Properties predicted by machine learning for known or invented materials (not calculations):

ML-r²SCAN gives NdBO3 (Pnma) a specific heat c_v at 298 K of 0.409 J/(g K).

ML-r²SCAN+rVV10 gives TlInSiS4 (Pnma) a specific heat c_v at 298 K of 0.323 J/(g K).